Estimates for ideal, clean interfaces

ML-r²SCAN+rVV10 run on Pnma PdGe(111) on P-3m1 SnSe2(0001) (remark: this method failed a lab check: work of separation) finished: work of separation per unit area = 0.96 J/m2
ML-r²SCAN+rVV10 run on ThO₂(111) covered by Co₂MnGa(110) (remark: this method failed a lab check: work of separation) finished: work of separation per unit area = 1.18 J/m2
ML-r²SCAN+rVV10 run on InN(0001)B covered by BaSiF₆(11-20) finished: work of separation per unit area = 0.7 J/m2
ML-r²SCAN+rVV10 run on CaMg₂As₂(10-11) covered by Al(111) (remark: this method failed a lab check: work of separation) finished: work of separation per unit area = 0.71 J/m2
ML-r²SCAN+rVV10 run on I4/m Nb5Te4(100) on P21/m TaSe3(10-2) finished: work of separation per unit area = 0.38 J/m2
ML-r²SCAN+rVV10 run on I4/mcm Hf2Si(101) on I4/mcm Fe2B(101) finished: work of separation per unit area = 3.86 J/m2
ML-r²SCAN+rVV10 run on BaCO₃(100) covered by MgBe₂N₂(0001) finished: work of separation per unit area = 0.66 J/m2
ML-r²SCAN+rVV10 run on ZrNi₃(0001) covered by LaRh₂(111) finished: work of separation per unit area = 3.5 J/m2
ML-r²SCAN+rVV10 run on Pm-3m YB6(110) on P-4m2 InGaP2(112) [zincblende (110)] (remark: this method failed a lab check: work of separation) finished: work of separation per unit area = 1.89 J/m2
ML-r²SCAN+rVV10 run on TaB₂(10-11) covered by NiB(110) finished: work of separation per unit area = 3.15 J/m2
ML-r²SCAN+rVV10 run on YZn(111) covered by K(111) finished: work of separation per unit area = 0.87 J/m2
ML-r²SCAN+rVV10 run on SrN₂O₆(111) covered by LaRh₂(111) (remark: this method failed a lab check: work of separation) finished: work of separation per unit area = 0.97 J/m2
ML-r²SCAN+rVV10 run on PbI₂(0001) covered by NdMg₂(111) (remark: this method failed a lab check: work of separation) finished: work of separation per unit area = 0.93 J/m2
ML-r²SCAN+rVV10 run on GaSb(111)A covered by SrMg₂As₂(0001) finished: work of separation per unit area = 0.92 J/m2
ML-r²SCAN+rVV10 run on LaMg₃(111) covered by TaB(111) finished: work of separation per unit area = 2.73 J/m2
ML-r²SCAN+rVV10 run on ZrTe(10-11) covered by NbB(111) finished: work of separation per unit area = 3.16 J/m2